CuSi4O8N2Cl (P21/m), (001) surface
functional: ML-r2SCAN+rVV10
γ_surf: 0.11 J m⁻²

intermetallic MgNiZn₂ (I4/mmm)
functional: ML-PBEsol
shear modulus of elasticity: 45.1 GPa